ML-r²SCAN gives rhombohedral PdRu2Y4 [R-3m, rhombohedral] an imaginary part of the interband dielectric function at 0.5 eV of 53.

ML-r²SCAN+rVV10 predicts that orthorhombic CaCs2IF3 [Immm, orthorhombic] has a gap to the next-higher conduction band of 0.41 eV.

ML-r²SCAN gives cubic CoPdScMg [F-43m, cubic] a B/G ratio of 2.00.

ML-r²SCAN gives tetragonal PdIrSb [P4/nmm, tetragonal] an average interband ε₂ between 800 and 2500 nm of 25.2.